Machine-learning estimates for materials that may not exist (not calculations):

Formula; Space group; Method; Position of the reflectivity dip [nm]
Pt₇TaBa₂Si₃; I4̄m2; ML-r2SCAN meta-GGA; 512
Mn₂Sc₃Se; P6₃/mmc; ML-r2SCAN meta-GGA; 447
Sn₂In₃IrLa₃; P4₃32; ML-r2SCAN meta-GGA; 492
FeMnNb; P3m1; ML-r2SCAN meta-GGA; 452
Ca3RhIn2AlGe2; Amm2; ML-r2SCAN meta-GGA; 477
Zn₂Sc₆Ge₉Sb; R3m; ML-r2SCAN meta-GGA; 511
SrY3Ni8; R3m; ML-r2SCAN meta-GGA; 480
ZnPtCaGe₂; I4̄m2; ML-r2SCAN meta-GGA; 716